ML-r²SCAN predicts that LaPt2Zn [P63/mmc, No. 194] has a compression modulus of 114 GPa. ML-GGA-PBEsol gives La6Mn2P2Ru2N7 [P4/nmm] a compression modulus of 155 GPa. ML-r2SCAN+rVV10 gives SiO2(10-11) [P3121] with a MgIn2S4(100) overlayer (remark: this method failed a lab check) a work of separation of 1.89 J/m2. ML-r2SCAN+U gives a TcF3(10-14) slab [R-3c, No. 167] a surface energy per unit area of 0.87 J/m2. ML-r²SCAN gives Tb2O(SeO3)2 [P42/ncm, No. 138] an electron effective mass m* of 1.26 m_e. ML-r2SCAN+U predicts that BaMoO2 [R-3m, No. 166] has an electron effective mass m* of 0.72 m_e. ML-r2SCAN+rVV10 with HSE06 band edges gives BiGaO3(100) covered by KF(100) a VBM of the film relative to the substrate of -3.02 eV. ML-r2SCAN+rVV10 predicts that Ga2SnAs2 [R3m, No. 160] has a predicted electronic band gap of 0.00 eV.